Calculated results with some random noise added

Crystal	Symmetry	Case	Theory	Result
Hf0.5Zr0.5O2 in hafnia's polar orthorhombic form, with Hf and Zr in alternate (001) planes	-	Ga on Hf's site next to Y on Zr's site	approximate HSE06	charge-conserving binding energy for Ga_Hf(0) + Y_Zr(0) → Ga_Hf–Y_Zr(0) 1.4 eV
monoclinic HfO2	P21/c	Sc in place of one Hf atom beside a Ca_Hf substitution	approximate HSE06	binding energy of the complex formed via Ca_Hf(-2) + Sc_Hf(-1) → Ca_Hf–Sc_Hf(-3) -0.41 eV